Machine-learning estimates, not calculations

Mg4Nb2O9(0001) (P-3c1)/YAlO3(110) (Pnma) / ML-predicted r2SCAN+rVV10 / ideal work of separation: 1.96 J m⁻²
ThRh3(100) (Pm-3m)/MnO2(100) (P42/mnm) / ML-predicted r2SCAN+rVV10 (remark: this method failed a lab check: work of separation) / ideal work of separation: 2.83 J m⁻²